ZnCr₂SnO₆ (space group R3, No. 146) / ML-r2SCAN shifted to the HSE06 gap / ideal solar cell efficiency η (thickness L = 0.5 μm, direct absorption): 0 %